Estimates, from a fitted model

# ML-estimated phonon thermal conductivity [W/(m K)]; ML-estimated thermal conductivity [W/(m K)]; ML-estimated mean atomic volume [Å³]; ML-estimated Debye temperature θ_D [kelvin]; ML-estimated linear thermal expansion coefficient [10⁻⁶/K]
La0.89Fe4Sb10.818Bi1.202 is 1.29, 1.5, 22.8, 290, 13.3
Sn2Sb2Te5 is 0.52, 0.54, 32.0, 170, 18.8
Tl0.0006Cu0.0094Bi2Te2S is 0.90, 0.8, 31.4, 170, 15.7
Pb0.9Sn0.1S is 1.04, 1.1, 26.0, 200, 21.1
MnNi0.175Rh1.575Te [Fm-3m, #225] is 2.38, 8, 16.70, 240, 11.4
Li5Ga2Sb6 is 1.61, 2.0, 23.6, 240, 19.9
GeSe4Zn2 is 4.12, 2.7, 23.8, 250, 9.9
TaGeRu2 is 6.2, 13, 14.32, 360, 8.4
Ca3GaSb3 is 1.29, 1.5, 29.4, 250, 15.3
Pb0.91Sn0.09S is 1.11, 1.2, 26.0, 200, 21.1
BeSiP2 is 86, 65, 16.54, 660, 4.3
ScSi6In is 5.3, 20, 17.68, 470, 11.6
Ca5In2Pt6 is 2.38, 36, 21.2, 230, 13.6
ZrCu0.86Ni0.14Sb is 3.84, 12, 18.69, 320, 12.0
TaS6Rh is 7.2, 4.9, 19.43, 260, 13.3
Sr2As2Se5 [P21] is 0.71, 0.75, 27.2, 210, 17.4